# A fitted model's guesses for materials that may not exist (not first-principles results)

ML-HSE06 with spin–orbit coupling predicts that the junction between Si0.90625Ge0.09375 and Cd0.1875Mg0.8125S on a (110) Ge substrate (remark: this method failed a lab check) has a ΔE_c (Cd0.1875Mg0.8125S relative to Si0.90625Ge0.09375) of 0.40 eV. ML-HSE06 with spin–orbit coupling gives In0.5625Al0.375Ga0.0625As/In0.875Al0.125P on Cd0.125Mg0.875Se(110) (remark: this method failed a lab check) a ΔE_c (In0.875Al0.125P relative to In0.5625Al0.375Ga0.0625As) of 0.06 eV. ML-HSE06 with spin–orbit coupling gives the junction between GaAs0.5Sb0.5 and In0.125Al0.1875Ga0.6875As on a (001) InAs substrate (remark: this method failed a lab check) a ΔE_c (In0.125Al0.1875Ga0.6875As relative to GaAs0.5Sb0.5) of -0.11 eV. ML-HSE06 with spin–orbit coupling gives the junction between GaAs0.125Sb0.875 and Al0.3125Ga0.6875Sb on a (001) GaSb substrate (remark: this method failed a lab check) a ΔE_c (Al0.3125Ga0.6875Sb relative to GaAs0.125Sb0.875) of 0.43 eV. ML-HSE06 with spin–orbit coupling predicts that In0.25Al0.625Ga0.125Sb/In0.1875Ga0.8125Sb on AlSb(001) (remark: this method failed a lab check) has a ΔE_c (In0.1875Ga0.8125Sb relative to In0.25Al0.625Ga0.125Sb) of -0.65 eV. ML-HSE06 with spin–orbit coupling gives Hg0.4375Mg0.5625Se/MgSe0.6875Te0.3125 on CdSe(001) (remark: this method failed a lab check) a ΔE_c (MgSe0.6875Te0.3125 relative to Hg0.4375Mg0.5625Se) of 1.30 eV. ML-HSE06 with spin–orbit coupling predicts that the junction between CdTe and Hg0.375Cd0.625Se0.5625Te0.4375 on a (001) Cd0.5625Mg0.4375Te substrate (remark: this method failed a lab check) has a ΔE_c (Hg0.375Cd0.625Se0.5625Te0.4375 relative to CdTe) of -0.85 eV. ML-HSE06 with spin–orbit coupling gives the junction between InAs0.6875P0.3125 and In0.3125Al0.6875As0.625P0.375 on a (001) InP substrate (remark: this method failed a lab check) a ΔE_c (In0.3125Al0.6875As0.625P0.375 relative to InAs0.6875P0.3125) of 0.74 eV. ML-HSE06 with spin–orbit coupling predicts that the junction between Si0.15625Ge0.84375 and GaAs on a (001) In0.46Al0.54As substrate (remark: this method failed a lab check) has a ΔE_c (GaAs relative to Si0.15625Ge0.84375) of 0.04 eV. ML-HSE06 with spin–orbit coupling gives the junction between In0.0625Al0.9375P0.9375Sb0.0625 and Ge on a (001) Si0.5Ge0.5 substrate (remark: this method failed a lab check) a ΔE_c (Ge relative to In0.0625Al0.9375P0.9375Sb0.0625) of 0.40 eV. ML-HSE06 with spin–orbit coupling predicts that In0.8125Ga0.1875As/In0.125Al0.875As on InP(001) (remark: this method failed a lab check) has a ΔE_c (In0.125Al0.875As relative to In0.8125Ga0.1875As) of 0.86 eV. ML-HSE06 with spin–orbit coupling predicts that the junction between Ge and Si0.875Ge0.125 on a (001) Ge0.875Sn0.125 substrate (remark: this method failed a lab check) has a ΔE_c (Si0.875Ge0.125 relative to Ge) of -0.59 eV. ML-HSE06 with spin–orbit coupling gives the junction between AlAs0.125Sb0.875 and In0.1875Ga0.8125As0.3125P0.6875 on a (110) CdS0.5Se0.5 substrate (remark: this method failed a lab check) a ΔE_c (In0.1875Ga0.8125As0.3125P0.6875 relative to AlAs0.125Sb0.875) of -0.79 eV. ML-HSE06 with spin–orbit coupling predicts that the junction between CdSe and Hg0.375Cd0.625Se on a (110) GaSb substrate (remark: this method failed a lab check) has a ΔE_c (Hg0.375Cd0.625Se relative to CdSe) of -0.45 eV. ML-HSE06 with spin–orbit coupling gives the junction between GaAs0.25Sb0.75 and Al0.6875Ga0.3125As0.4375Sb0.5625 on a (001) In0.375Al0.625As substrate (remark: this method failed a lab check) a ΔE_c (Al0.6875Ga0.3125As0.4375Sb0.5625 relative to GaAs0.25Sb0.75) of 0.21 eV. ML-HSE06 with spin–orbit coupling gives GaAs0.8125Sb0.1875/InAs0.25P0.75 on InP(001) (remark: this method failed a lab check) a ΔE_c (InAs0.25P0.75 relative to GaAs0.8125Sb0.1875) of -0.03 eV. ML-HSE06 with spin–orbit coupling gives the junction between InAs and In0.9375Al0.0625As0.75P0.25 on a (001) AlAs0.875Sb0.125 substrate (remark: this method failed a lab check) a ΔE_c (In0.9375Al0.0625As0.75P0.25 relative to InAs) of 0.21 eV. ML-HSE06 with spin–orbit coupling predicts that the junction between In0.25Al0.1875Ga0.5625As and InP on a (001) GaAs substrate (remark: this method failed a lab check) has a ΔE_c (InP relative to In0.25Al0.1875Ga0.5625As) of -0.13 eV. ML-HSE06 with spin–orbit coupling gives the junction between Si0.5625Ge0.4375 and Si0.625Ge0.375 on a (001) Si0.1875Ge0.8125 substrate (remark: this method failed a lab check) a ΔE_c (Si0.625Ge0.375 relative to Si0.5625Ge0.4375) of -0.06 eV. ML-HSE06 with spin–orbit coupling gives the junction between In0.25Al0.3125Ga0.4375As0.6875Sb0.3125 and Al0.375Ga0.625As0.5625Sb0.4375 on a (110) InP0.9375Sb0.0625 substrate (remark: this method failed a lab check) a ΔE_c (Al0.375Ga0.625As0.5625Sb0.4375 relative to In0.25Al0.3125Ga0.4375As0.6875Sb0.3125) of 0.19 eV. ML-HSE06 with spin–orbit coupling gives InAs0.0625P0.9375/AlSb on Zn0.125Cd0.875Se(001) (remark: this method failed a lab check) a ΔE_c (AlSb relative to InAs0.0625P0.9375) of 0.86 eV. ML-HSE06 with spin–orbit coupling predicts that the junction between Al0.125Ga0.875As0.5625Sb0.4375 and In0.5Al0.5As0.25P0.75 on a (001) InP substrate (remark: this method failed a lab check) has a ΔE_c (In0.5Al0.5As0.25P0.75 relative to Al0.125Ga0.875As0.5625Sb0.4375) of 0.18 eV. ML-HSE06 with spin–orbit coupling predicts that the junction between In0.6875Ga0.3125As0.5625P0.4375 and In0.0625Al0.9375As0.5625Sb0.4375 on a (001) InP substrate (remark: this method failed a lab check) has a ΔE_c (In0.0625Al0.9375As0.5625Sb0.4375 relative to In0.6875Ga0.3125As0.5625P0.4375) of 0.79 eV. ML-HSE06 with spin–orbit coupling predicts that In0.3125Ga0.6875As0.1875Sb0.8125/AlAs0.375Sb0.625 on InP0.8125Sb0.1875(001) (remark: this method failed a lab check) has a ΔE_c (AlAs0.375Sb0.625 relative to In0.3125Ga0.6875As0.1875Sb0.8125) of 0.46 eV.